Estimated by a model fitted to DFT

Q: What does ML-estimated r2SCAN meta-GGA give for Ru interstitial migration in cuprite Cu2O (charge state +2)?
A: The migration barrier is 1.03 eV.

Q: What does ML-r2SCAN meta-GGA give for K interstitial migration in hexagonal BN (charge state +1)?
A: The migration barrier is 0.31 eV.

Q: What does ML-HSE06 hybrid DFT give for v_Zr-mediated Si_Zr diffusion in tetragonal ZrO2 (charge state -4)?
A: The migration barrier is 3.58 eV.

Q: What does ML-predicted HSE06 hybrid DFT give for Co interstitial migration in 4H-SiC (charge state +3)?
A: The migration barrier is 3.12 eV.